Estimated by a model fitted to DFT

When a Ca_Al-Lu_Al pair in corundum (Al₂O₃) is calculated with ML-hybrid DFT (HSE06), the binding energy ((Ca_Al–Lu_Al)• from Ca_Al• + Lu_Al×, positive means attraction) is 0.26 eV.